Estimates, from a fitted model

Columns: ML-estimated band gap [eV]; ML-estimated linear thermal expansivity [10⁻⁶/K]
Mg6Al2SnSe11: 2.44 11
Zn0.84Mg0.16Se (P6_3mc): 2.91 7.6
MgCu2SiS3.96Se0.04: 3.24 9
Eu3O12Sc5: 3.88 7.7
Ag0.9Cu0.1GaTe2: 1.27 9
MgH2C2BrN3: 4.83 23
BaHf0.8Zr0.2Si3O9: 6.61 2.9
SiAg8Se6: 1.09 18
Sr2.96Eu0.04Al2O6: 5.52 12
AlBa2S5Y: 3.49 13
Al2Se2.5Te0.5: 2.99 9
Fe1.5Co0.5SiSe4: 0.88 13
InP0.73Sb0.27: 0.86 5.0
Ba0.1Sr1.9ZnWO6: 3.65 11
BiCsI2O3Zn2: 3.54 20
Sr2LaLi5S6: 3.51 18